Learned estimates of DFT results for real and hypothetical materials (not simulated directly)

[ML-r2SCAN with HSE06's shift] melt-quenched amorphous P34Se66 (remark: a learned potential made the glass; this method failed a lab check): predicted band gap energy by the Tauc method = 1.73 eV
[ML-r2SCAN with HSE06's shift] amorphous Si17Y50Se33 (remark: a learned potential made the glass; this method failed a lab check): predicted band gap energy by the Tauc method = 2.35 eV
[ML-r2SCAN with HSE06's shift] melt-quenched amorphous Si0.85W0.09P0.06O0.889N0.821 (remark: a learned potential made the glass; this method failed a lab check): predicted band gap energy by the Tauc method = 3.88 eV
[ML-r2SCAN with HSE06's shift] melt-quenched amorphous Si25Se64S11 (remark: a learned potential made the glass; this method failed a lab check): predicted band gap energy by the Tauc method = 2.14 eV
[ML-r2SCAN with HSE06's shift] amorphous Sn88Co12 oxide (remark: a learned potential made the glass; this method failed a lab check): predicted band gap energy by the Tauc method = 2.26 eV
[ML-r2SCAN with HSE06's shift] melt-quenched amorphous Al0.67Si0.24Ba0.09O1.013N0.375 (remark: a learned potential made the glass; this method failed a lab check): predicted band gap energy by the Tauc method = 4.98 eV
[ML-r2SCAN with HSE06's shift] melt-quenched amorphous Ge7Se63S30 (remark: a learned potential made the glass; this method failed a lab check): predicted band gap energy by the Tauc method = 1.74 eV
[ML-r2SCAN with HSE06's shift] melt-quenched amorphous 49Y2O3–38Ta2O5–13La2O3 (mol%) (remark: a learned potential made the glass; this method failed a lab check): predicted band gap energy by the Tauc method = 5.07 eV
[ML-r2SCAN with HSE06's shift] amorphous Hf64Al28Ti8 oxide (remark: a learned potential made the glass; this method failed a lab check): predicted band gap energy by the Tauc method = 4.39 eV
[ML-r2SCAN with HSE06's shift] amorphous Si15K7Se51Te27 (remark: a learned potential made the glass; this method failed a lab check): predicted band gap energy by the Tauc method = 1.14 eV
[ML-r2SCAN with HSE06's shift] a-Ge15Sn63Nb22 (remark: a learned potential made the glass; this method failed a lab check): predicted band gap energy by the Tauc method = 1.15 eV
[ML-r2SCAN with HSE06's shift] melt-quenched amorphous 42.2In2O3–41.3La2O3–16.5HfO2 (mol%) (remark: a learned potential made the glass; this method failed a lab check): predicted band gap energy by the Tauc method = 3.62 eV
[ML-r2SCAN with HSE06's shift] melt-quenched amorphous 72.6ZrO2–22.3P2O5–5.1Ga2O3 (mol%) (remark: a learned potential made the glass; this method failed a lab check): predicted band gap energy by the Tauc method = 5.46 eV
[ML-r2SCAN with HSE06's shift] melt-quenched amorphous Hf4Te55S41 (remark: a learned potential made the glass; this method failed a lab check): predicted band gap energy by the Tauc method = 0.66 eV
[ML-r2SCAN with HSE06's shift] melt-quenched amorphous 65TeO2–16Bi2O3–6.7La2O3–12.3TiO2 (mol%) (remark: a learned potential made the glass; this method failed a lab check): predicted band gap energy by the Tauc method = 3.62 eV
[ML-r2SCAN with HSE06's shift] amorphous Ba62Al38 oxide (remark: a learned potential made the glass; this method failed a lab check): predicted band gap energy by the Tauc method = 4.49 eV
[ML-r2SCAN with HSE06's shift] melt-quenched amorphous 35.1Al2O3–33.8SnO2–31.1HfO2 (mol%) (remark: a learned potential made the glass; this method failed a lab check): predicted band gap energy by the Tauc method = 4.20 eV
[ML-r2SCAN with HSE06's shift] melt-quenched amorphous Sb7Te65Se28 (remark: a learned potential made the glass; this method failed a lab check): predicted band gap energy by the Tauc method = 0.59 eV
[ML-r2SCAN with HSE06's shift] melt-quenched amorphous 74CaO–26WO3 (mol%) (remark: a learned potential made the glass; this method failed a lab check): predicted band gap energy by the Tauc method = 4.49 eV
[ML-r2SCAN with HSE06's shift] melt-quenched amorphous Al0.54Zr0.46O0.119N1.074 (remark: a learned potential made the glass; this method failed a lab check): predicted band gap energy by the Tauc method = 3.08 eV
[ML-r2SCAN with HSE06's shift] melt-quenched amorphous 67.6Ta2O5–17.6Al2O3–14.8SiO2 (mol%) (remark: a learned potential made the glass; this method failed a lab check): predicted band gap energy by the Tauc method = 4.80 eV
[ML-r2SCAN with HSE06's shift] melt-quenched amorphous Ge5In5Se67Te23 (remark: a learned potential made the glass; this method failed a lab check): predicted band gap energy by the Tauc method = 0.99 eV
[ML-r2SCAN with HSE06's shift] melt-quenched amorphous 37.7Al2O3–26.2P2O5–36.1SrO (mol%) (remark: a learned potential made the glass; this method failed a lab check): predicted band gap energy by the Tauc method = 6.54 eV
[ML-r2SCAN with HSE06's shift] amorphous Sb27Ge11Se49Te13 (remark: a learned potential made the glass; this method failed a lab check): predicted band gap energy by the Tauc method = 1.28 eV